- non-crystalline Si0.8Al0.14Sr0.06O1.87: ML-r2SCAN (remark: a learned potential made the glass) formation energy -2.97 eV/atom
- non-crystalline Si0.71Al0.2Ta0.09O1.945: ML-r2SCAN (remark: a learned potential made the glass) formation energy -2.94 eV/atom
- non-crystalline Al0.51La0.23Sc0.17Si0.09O1.545: ML-r2SCAN (remark: a learned potential made the glass) formation energy -3.36 eV/atom
- non-crystalline S81Sb3Si16: ML-r2SCAN+D3 (remark: a learned potential made the glass) formation energy -0.27 eV/atom
- amorphous Ta43Al35Mg22 oxynitride with 33% N: ML-r2SCAN (remark: a learned potential made the glass) formation energy -2.29 eV/atom
- amorphous Se69Al31 oxynitride with 33% N: ML-r2SCAN (remark: a learned potential made the glass) formation energy -1.52 eV/atom
- non-crystalline Ge35Sb5Te60: ML-r2SCAN+D3 (remark: a learned potential made the glass) formation energy 0.05 eV/atom
- non-crystalline Si0.68Sr0.32O1.68: ML-r2SCAN (remark: a learned potential made the glass) formation energy -3.06 eV/atom
- non-crystalline Si0.94Ta0.06O2.03: ML-r2SCAN (remark: a learned potential made the glass) formation energy -2.92 eV/atom
- non-crystalline La0.43Si0.3Al0.24Ti0.03O1.665: ML-r2SCAN (remark: a learned potential made the glass) formation energy -3.38 eV/atom
- non-crystalline As7Ge33Se60: ML-r2SCAN+D3 (remark: a learned potential made the glass) formation energy -0.15 eV/atom
- non-crystalline Si0.69Mg0.2Sc0.11OxNy (N/(N+O) = 0.4): ML-r2SCAN (remark: a learned potential made the glass) formation energy -2.20 eV/atom
- non-crystalline Si0.73Y0.18La0.09O1.865: ML-r2SCAN (remark: a learned potential made the glass) formation energy -3.14 eV/atom
- a-Al0.71Ta0.2Mg0.09Ox: ML-r2SCAN (remark: a learned potential made the glass) formation energy -3.07 eV/atom
- amorphous Sb12Si6Te37S45: ML-r2SCAN+D3 (remark: a learned potential made the glass) formation energy -0.14 eV/atom
- amorphous S45Si38Mg17 oxynitride with 8% N: ML-r2SCAN (remark: a learned potential made the glass) formation energy -2.47 eV/atom
- amorphous Si64Sr28La8 oxide: ML-r2SCAN (remark: a learned potential made the glass) formation energy -3.12 eV/atom
- amorphous Al83Sb9La8 oxide: ML-r2SCAN (remark: a learned potential made the glass) formation energy -3.03 eV/atom
- amorphous Y42Si36Mg14La8 oxide: ML-r2SCAN (remark: a learned potential made the glass) formation energy -3.40 eV/atom
- amorphous Ga37Se10S53: ML-r2SCAN+D3 (remark: a learned potential made the glass) formation energy -0.67 eV/atom
- amorphous Ta59As28Al8Sc5 oxide: ML-r2SCAN (remark: a learned potential made the glass) formation energy -2.70 eV/atom
- amorphous Se64Al36 oxide: ML-r2SCAN (remark: a learned potential made the glass) formation energy -2.04 eV/atom
- non-crystalline Sb25Si18Te57: ML-r2SCAN+D3 (remark: a learned potential made the glass) formation energy 0.02 eV/atom
- amorphous Mg38As38Ta24 oxide: ML-r2SCAN (remark: a learned potential made the glass) formation energy -2.58 eV/atom
- non-crystalline As53Ga10Se35Si2: ML-r2SCAN+D3 (remark: a learned potential made the glass) formation energy -0.10 eV/atom
- non-crystalline Si0.32Ta0.29Sr0.28Y0.11O1.81: ML-r2SCAN (remark: a learned potential made the glass) formation energy -3.18 eV/atom
- non-crystalline As53Ge3Si8Te36: ML-r2SCAN+D3 (remark: a learned potential made the glass) formation energy 0.09 eV/atom
- non-crystalline Sb23Se74Si3: ML-r2SCAN+D3 (remark: a learned potential made the glass) formation energy -0.09 eV/atom
- non-crystalline Mg0.35Ge0.34Al0.31O1.495: ML-r2SCAN (remark: a learned potential made the glass) formation energy -2.67 eV/atom
- non-crystalline As33Te67: ML-r2SCAN+D3 (remark: a learned potential made the glass) formation energy 0.12 eV/atom
- amorphous La46S31Ti17Sr6 oxide: ML-r2SCAN (remark: a learned potential made the glass) formation energy -3.13 eV/atom
- non-crystalline Y0.62Si0.32Al0.06OxNy (N/(N+O) = 0.34): ML-r2SCAN (remark: a learned potential made the glass) formation energy -2.78 eV/atom